Predictions of a model fitted to DFT (not calculations):

Crystal	Symmetry	Theory	Highest longitudinal-optic (LO) polar mode frequency [1/cm]
Sm2S3	Pnma	ML-r²SCAN	337
orthorhombic SrCaCu₂MoO₇	Amm2	ML-r2SCAN and HSE06	880
orthorhombic Te₂MoO₇	Pmn2₁	ML-r2SCAN+rVV10 and r2SCAN	969
Mg2Zn2TeSe3	C2	ML-r2SCAN and r2SCAN+rVV10	319
orthorhombic MgTlH₂I₃	Ibam	ML-r2SCAN and r2SCAN+rVV10	1782
monoclinic disodium hexatitanate	C2/m	ML-r²SCAN	978
rhombohedral Y₆WO₁₂	R-3	ML-r²SCAN	738
tetragonal BaSe₂S₃	P4₁2₁2	ML-r²SCAN	404